formula & space group & case & theory & remark & result \\
\hline
Y$_2$Ti$_{15}$Zn$_{19}$In$_4$ & P2$_1$/m & - & ML-r²SCAN & - & elastic constant (C11) 182 GPa \\
MgAlPSe & R3m & Se vacancy, in the growth that favours it most & ML-r2SCAN+rVV10 with HSE06 band edges & further charges may be stable & formation energy with Fermi level at valence band top (charge -1) 4.63 eV \\